Q: What does ML-DFT (r2SCAN) give for NaMn<sub>2</sub>Te<sub>2</sub>O<sub>7</sub>H (Pnma, orthorhombic)?
A: The predicted direct band gap is 2.03 eV.

Task: estimate the ML-r²SCAN, against HSE06's band edges result for the B interstitial (B<sub>i</sub>) in cadmium telluride (CdTe) (F-43m, cubic).
Answer: distance of the deepest charge transition level from the closer band edge 0.59 eV

Task: estimate the ML-DFT (r2SCAN) result for Sn<sub>7</sub>Ag<sub>6</sub>Cu<sub>5</sub>TiSc<sub>3</sub> (R-3m, rhombohedral).
Answer: cohesive energy E<sub>c</sub> 3.64 eV atom⁻¹

Task: estimate the ML-HSE06+D3 result for Mo<sub>17</sub>AuS<sub>36</sub> (Amm2, orthorhombic).
Answer: largest atomic magnetic moment 0.257 μ_B